These calculated values have been blurred a little, so none is exact

rhombohedral LiO₃Ta, Pd diffusing interstitially, neutral by approximate r2SCAN (remark: In r2SCAN a form with the displaced host atom further from the guest, or the host further rearranged, lies up to 0.4 eV below the lowest compact form) -> migration energy barrier Em parallel to the (0 0 1) plane 0.16 eV
Ta [Im-3m], Mo migration by the vacancy mechanism, bcc, on Ta's site, paired with a vacancy of Ta by approximate r2SCAN -> migration barrier in all three dimensions 1.21 eV
monoclinic O₂Zr, Mo diffusing interstitially, +2 charge state, unpaired electrons: 2 by approximate HSE06 (remark: In HSE06 the form with 0 unpaired electrons is 0.13 eV lower, and its own barrier is 3.35 eV) -> migration barrier along [1 0 1] 1.82 eV
corundum Al₂O₃, vacancy-assisted diffusion of substitutional Sc on Al sites, -3 charge state by approximate r2SCAN -> migration barrier in all three dimensions 2.47 eV
orthorhombic F₃Y, Br diffusing interstitially, +1 charge state by approximate HSE06 -> migration barrier along [0 1 0] 0.78 eV
cuprite Cu₂O, Mo diffusing interstitially, +2 charge state by approximate r2SCAN (remark: The search reached its limit of time before it had tried every likely hop, so a lower path is likelier than usual) -> migration barrier in all three dimensions 1.55 eV
orthorhombic N₂OSi₂, S diffusing interstitially, -2 charge state by approximate r2SCAN -> migration barrier along [0 0 1] 0.83 eV
rutile O₂Ti, Pt diffusing interstitially, +2 charge state by approximate r2SCAN -> migration barrier along [0 0 1] 1.45 eV
zinc-blende AsB, F diffusing interstitially, +1 charge state by approximate r2SCAN (remark: At the lowest form or the saddle a carrier is only weakly bound, and spreads over much of the supercell; The program warned of excitonic_instability at the lowest form or on the highest hop, so an electronic state may not be the lowest) -> migration barrier in all three dimensions 2.17 eV
AsGa, vacancy-assisted diffusion of substitutional N on As sites, +1 charge state by approximate r2SCAN -> migration barrier in all three dimensions 2.74 eV
garnet Al₅O₁₂Y₃, Mg diffusing interstitially, +2 charge state by approximate r2SCAN -> migration barrier in all three dimensions 0.86 eV
SnO2 [P42/mnm], Zr migration by the interstitial mechanism, rutile, charge +4 by approximate HSE06 -> migration barrier along [0 0 1] 1.5 eV